Calculated results with some random noise added

[approximate HSE06] monoclinic HfO2, C_O-La_Hf pair: binding energy (positive if they attract) (C_O(+4) + La_Hf(-1) → C_O–La_Hf(+3)) = 2.23 eV
[approximate HSE06] low quartz (SiO2), 1NN complex of the C_O substitutional defect with the Li_i defect (remark: the host may rearrange around Li_i(-1)): binding energy (positive if they attract) (Fermi level at the conduction band's bottom) = 0.61 eV
[approximate HSE06] alpha-Al2O3 in R-3c, Ti on Al's site next to interstitial H: association energy for Ti_Al(0) + H_i(0) → Ti_Al–H_i(0) = 1.96 eV
[approximate HSE06] wurtzite GaN, complex of magnesium on the gallium site and zinc substituting for gallium: transition level above valence band (-1/-2) = 0.96 eV